In place of calculations or measurements, all entries below give a machine-learned model's estimate of what the named method would yield. Some random noise has been added.

With exchange and correlation described by ML-estimated HSE06, the binding energy (separated minus paired, all defects neutral) for SiGe, ordered as zinc blende (the real alloy is random) with the Ge monovacancy sitting right next to a single Be atom replacing Si is 0.4 eV.
For a defect pair in SiGe with a single Pd interstitial next to one Au atom in an interstitial position, the ML-estimated HSE06 defect binding energy (pair and separate parts all uncharged, positive means bound) is 1.12 eV.
Within ML-estimated HSE06, the pairing energy (isolated neutral defects minus neutral pair, positive if bound) for one Hf atom in place of a host Si atom and substitutional Na on the Si site side by side in silicon comes to 2.4 eV.
ML-estimated HSE06 | silicon with Ba at a site normally held by Si sitting right next to a single Zn interstitial | defect-pair binding energy (all species neutral, positive for attraction) | about 3.04 eV
At the ML-estimated HSE06 level, the pair binding energy (neutral charge states, negative if unbound) for the nearest-neighbour configuration of the Mn_Si substitutional defect and one Ru atom in an interstitial position in Si (Fd-3m) is 1.88 eV.
For germanium containing an extra Co atom between lattice sites attached to a vacancy decorated with two Sn on adjacent substitutional sites (remark: all defects neutral), the binding energy of the added interstitial expected from ML-estimated HSE06 is 2.57 eV.
Property: trapping energy (energy released when the neutral cluster binds one more neutral interstitial); system: Si (Fd-3m) containing an interstitial F atom attached to a vacancy decorated with two Bi on adjacent substitutional sites; ML-estimated HSE06 value: about 2.4 eV.
Modelling a substitutional W atom next to an interstitial Au atom in Si (Fd-3m) with ML-estimated HSE06, one finds that the pair stabilization energy (energy saved by combining two neutral defects into a neutral complex) is 3.4 eV.
Q: What is the ML-estimated HSE06 pairing energy (isolated neutral defects minus neutral pair, positive if bound) for the Hf_i defect next to Pd occupying one Ge site in germanium? A: 1.96 eV.
We report the ML-estimated HSE06 defect-pair binding energy (all species neutral, positive for attraction) for the 1NN complex of Cu at a site normally held by Ge with one W atom in an interstitial position in Ge as 2.34 eV.
For a complex of Cu on the Ge sublattice and a single Mg atom replacing Si at nearest-neighbour separation in SiGe, we find the ML-estimated HSE06 pair binding energy (energy of the isolated neutral defects minus that of the neutral pair) to be 1.4 eV.
With ML-estimated HSE06, the binding energy (drop in energy from two distant neutral defects to one neutral pair) for the nearest-neighbour configuration of interstitial Fe and Ta substituting for Si in SiGe is 2.4 eV.
In the case of Zr at an interstitial site held at the Ga2V complex in germanium, the interstitial detachment energy (cost of moving the added interstitial far from the cluster, all species neutral) from ML-estimated HSE06 is about 2.3 eV.
ML-estimated HSE06 | a vacancy with one Al and two Be on neighbouring lattice sites in Si (Fd-3m) (remark: all defects neutral) | overall binding energy | 4.3 eV
Using ML-estimated HSE06, we find that the pair stabilization energy (energy saved by combining two neutral defects into a neutral complex) for substitutional Mn on the Si site and a vacancy left by a missing Ge atom side by side in SiGe, ordered as zinc blende (the real alloy is random) is 1.60 eV.
In the case of the defect in germanium made by adding an extra Nb atom between lattice sites to a vacancy decorated with four Bi on adjacent substitutional sites, the interstitial trapping energy (energy before capture minus energy after, neutral charge states throughout) from ML-estimated HSE06 is 0.7 eV.
Here the pair binding energy for SiGe, ordered as zinc blende (the real alloy is random) with Zr at a site normally held by Ge sitting right next to Mn on the Si sublattice (remark: all defects neutral) is given by ML-estimated HSE06 as 1.81 eV.
Entry for SiGe (F-43m) with substitutional S on the Si site sitting right next to the Se-on-Si substitution (remark: all defects neutral): ML-estimated HSE06 pair binding energy = 0.7 eV.
